Learned estimates of DFT results for materials that may not exist (not first-principles results)

Formula & Space group & Case & Theory & IP [eV] \\
\hline
tetragonal NiIn2O5 & P4_2/mbc, No. 135 & (1 1 0) facet, from the bulk band edges & ML-hybrid DFT (HSE06) & 6.96 \\
orthorhombic CaAl2S4 & Cccm, No. 66 & (1 1 0) facet, from the bulk band edges & ML-r2SCAN+rVV10 & 6.74 \\
Ca2Nb2O7 & C2/m & (001) surface, from the bulk band edges & ML-hybrid DFT (HSE06) & 8.75 \\
orthorhombic RbBaVSe4 & Pnma, No. 62 & (1 0 0) facet, from the bulk band edges & ML-hybrid DFT (HSE06) & 5.00 \\
tetragonal ordered MgTe0.2S0.8 & I-4m2, No. 119 & (1 1 2) facet, from the bulk band edges & ML-hybrid DFT (HSE06) & 5.79 \\
monoclinic BaTi2TeO8 & C2/m, No. 12 & (1 1 1) facet, from the bulk band edges & ML-hybrid DFT (HSE06) & 8.08 \\
monoclinic La2O2(CO3) & C2/c, No. 15 & (2 0 1) facet, from the bulk band edges & ML-DFT (r2SCAN) & 5.79 \\
ZrSe3 & P21/m & (001) surface, from the bulk band edges & ML-r2SCAN+rVV10 & 5.64 \\
hexagonal Rb3AsO4 & P6_3, No. 173 & (10-10) facet, from the bulk band edges & ML-hybrid DFT (HSE06) & 5.19 \\
CdSnN2 & R-3m & (0001) surface, from the bulk band edges & ML-r2SCAN+rVV10 & 4.68 \\
trigonal K2Ni2Ti2O7 & P-31m, No. 162 & (0001) facet, from the bulk band edges & ML-hybrid DFT (HSE06) & 3.71 \\
monoclinic AuRu(PO4)2 & P2_1/m, No. 11 & (0 1 1) facet, from the bulk band edges & ML-DFT (r2SCAN) & 7.57 \\